Estimates, from a fitted model

# ML-estimated ε_0; ML-estimated bulk modulus B [GPa]; ML-estimated Debye temperature θ_D [K]; ML-estimated high-frequency dielectric constant
P21/c Na2B7H5O14 = 5.6 33.6 470 2.3
tetragonal barium erbium niobium oxide Ba2ErNbO6 (I4/m, #87) = 37.0 146 420 4.4
strontium manganese niobium oxide Sr3MnNb2O9 = 40.5 144 460 4.5
cerium manganese oxide CeMnO4 = 22.1 171 470 6.6
barium calcium zirconium oxide Ba0.95Ca0.05ZrO3 = 52 154 540 4.4
Br2O5 = 8.1 17.1 220 3.8
DyO9Sb2Ta = 17.5 144 430 4.1
Sn3PI3O7 = 9.3 29.6 210 3.8